Machine-learning estimates, not calculations

We ran ML-estimated r2SCAN on diffusion of the Fe_C-V_C complex in 3C-SiC (charge state +1) and found that its migration barrier is 5.65 eV. When As on Hf's site next to interstitial O in HfO2 (space group Pca21) is calculated with ML-estimated HSE06 (remark: shallow levels aren't counted), the transition level above valence band (-1/-3) is 3.62 eV. When a Ga_i-C_i pair in beta-Ga2O3 (space group C2/m, #12) is calculated with ML-estimated HSE06 (remark: shallow levels aren't counted), the transition level below conduction band (+5/+4) is 2.52 eV. We ran ML-estimated HSE06 on Be on Al's site next to O on Al's site in alpha-Al2O3 (space group R-3c) and found that its binding energy (positive if they attract) (Be_Al(-1) + O_Al(-3) → Be_Al–O_Al(-4)) is -0.43 eV. We ran ML-predicted HSE06 on C on O's site next to W on Zr's site in monoclinic ZrO2 (space group P21/c) and found that its binding energy (positive if they attract) (C_O(+4) + W_Zr(+2) → C_O–W_Zr(+6)) is -0.52 eV. We ran ML-HSE06 on a Be_i-V_Y pair in cubic Y2O3 (space group Ia-3, #206) (remark: shallow levels aren't counted) and found that its transition level above valence band (+2/-1) is 1.12 eV. We ran surrogate HSE06 on a Sb_Si-Hf_O pair in zircon-type HfSiO4 and found that its binding energy (positive if they attract) (Fermi level at mid-gap) is 1.83 eV. When a Nb_In-In_O pair in cubic In2O3 is calculated with surrogate HSE06 (remark: shallow levels aren't counted), the transition level above valence band (+2/+1) is 1.33 eV. When a vacancy of O next to interstitial Li in alpha-quartz SiO2 (space group P3221) is calculated with estimated HSE06, the binding energy (positive if they attract) (v_O(0) + Li_i(0) → v_O–Li_i(0)) is 1.42 eV. When a W_Zn-Na_Zn pair in sphalerite ZnSe is calculated with ML-HSE06 (remark: shallow levels aren't counted), the transition level above valence band (0/-1) is 1.93 eV. When a P_O-Hf_Zn pair in InGaZnO4 (space group P2/m, #10) (ordered alloy structure) is calculated with estimated HSE06 (remark: shallow levels aren't counted), the transition level above valence band (+3/+1) is 1.34 eV. When a H_i-Nb_Ge pair in α-quartz GeO2 (space group P3121, #152) is calculated with ML-HSE06 (remark: shallow levels aren't counted), the transition level above valence band (+2/0) is 3.48 eV. We ran ML-estimated HSE06 on a V_B-Ge_B pair in cubic BN (remark: shallow levels aren't counted) and found that its transition level above valence band (-1/-2) is 3.03 eV. When a Pt_Si-Au_Si pair in Si-I is calculated with surrogate HSE06, the binding energy (positive if they attract) (Au_Si(-1) + Pt_Si(0) → Au_Si–Pt_Si(-1)) is 1.59 eV. When interstitial zirconium diffusion in tetragonal SrTiO3 (charge state +2) is calculated with ML-predicted r2SCAN, the migration barrier is 1.77 eV. When diffusion of the Fe_Mg-V_Mg complex in rocksalt MgO (charge state -1) is calculated with ML-predicted r2SCAN, the migration barrier is 2.23 eV.